Estimated by a model fitted to DFT

Compound	Space group	Case	Method	Remark	Result
calcium fluoride	Fm$\bar{3}$m, no. 225	oxygen on the fluorine site complexed with a missing calcium atom	surrogate HSE06	-	binding energy (positive if they attract) (O_F(+1) + v_Ca(-1) → O_F–v_Ca(0)) 2.59 eV
4H-silicon carbide	-	gallium on the carbon site complexed with a missing silicon atom	ML-HSE06	-	binding energy (positive if they attract) (Ga_C(-1) + v_Si(-1) → Ga_C–v_Si(-2)) 2.43 eV
GaSb	F-43m	Re migration by the vacancy mechanism, zinc-blende, on Ga's site, paired with a vacancy of Ga, charge -1	ML-predicted r2SCAN	-	migration barrier 1.94 eV
zincblende gallium(III) arsenide	F$\bar{4}$3m, no. 216	magnesium on the gallium site complexed with magnesium on the gallium site	ML-predicted HSE06	-	binding energy (positive if they attract) (Mg_Ga(-1) + Mg_Ga(-1) + h⁺ → Mg_Ga–Mg_Ga(-1)) -0.05 eV
diamond cubic silicon	Fd$\bar{3}$m, no. 227	substitutional nitrogen complexed with substitutional palladium	ML-estimated HSE06	-	binding energy (positive if they attract) (N_Si(+1) + Pd_Si(0) → N_Si–Pd_Si(+1)) 1.5 eV
bixbyite yttria	Ia$\bar{3}$, no. 206	migration of the $\mathrm{S_{O}}$–$\mathrm{V_{O}}$ pair, doubly negative	estimated r2SCAN	-	migration barrier 3.13 eV
wurtzite aluminum nitride	-	hafnium on the aluminum site complexed with indium on the aluminum site	surrogate HSE06	-	binding energy (positive if they attract) (Hf_Al(+1) + In_Al(0) → Hf_Al–In_Al(+1)) -0.02 eV
germanium-I	-	substitutional cobalt complexed with an oxygen interstitial	estimated HSE06	shallow levels aren't counted	transition level above valence band (0/-1) 0.44 eV
β-gallium(III) oxide	-	carbon on the gallium site complexed with a hydrogen interstitial	ML-estimated HSE06	shallow levels aren't counted	transition level above valence band (+2/0) 3.67 eV
zircon-type ZrSiO$_4$	I4$_1$/amd, no. 141	migration of the $\mathrm{C_{O}}$–$\mathrm{V_{O}}$ pair, doubly negative	ML-r2SCAN	-	migration barrier 3.85 eV
zincblende cadmium telluride	-	silicon on the cadmium site complexed with a nitrogen interstitial	surrogate HSE06	-	binding energy (positive if they attract) (Fermi level at the valence band's top) 0.23 eV
cubic diamond (carbon)	-	substitutional gallium complexed with substitutional sulfur	estimated HSE06	-	binding energy (positive if they attract) (Fermi level at the valence band's top) 1.78 eV
Al	Fm-3m	S migration by the vacancy mechanism, fcc, on Al's site, paired with a vacancy of Al	estimated r2SCAN	-	migration barrier 1.02 eV
hexagonal gallium(III) nitride	-	germanium on the gallium site complexed with manganese on the gallium site	ML-HSE06	-	binding energy (positive if they attract) (Ge_Ga(+1) + Mn_Ga(+1) → Ge_Ga–Mn_Ga(+2)) -0.35 eV
monoclinic hafnia	-	aluminum on the hafnium site complexed with strontium on the hafnium site	estimated HSE06	-	binding energy (positive if they attract) (Fermi level at the host's own trapped hole's level) 0.6 eV
bixbyite indium(III) oxide	Ia$\bar{3}$, no. 206	tellurium on the oxygen site complexed with a fluorine interstitial	ML-estimated HSE06	shallow levels aren't counted	transition level above valence band (+5/+3) 0.87 eV